# Approximate values from a learned model for known or invented materials (not calculations)

When In10Pb6S21 (C2/m) is calculated with ML-DFT-HSE06, the ε_∞ is 8. When Cu3NbO2Se2 (Cmm2) is calculated with ML-DFT-HSE06, the ε_∞ is 5.7.